ML-r²SCAN+rVV10 shifted to the HSE06 gap gives CaSn2Se3 (#62) an ideal solar conversion efficiency of a 0.5 micron thick PV cell without phonon-assisted absorption of 25.3 %.
ML-r²SCAN+rVV10 and r²SCAN predicts that Mg2HgBeSe4 (#121) has a conduction-band Fröhlich electron–phonon coupling constant of 0.67.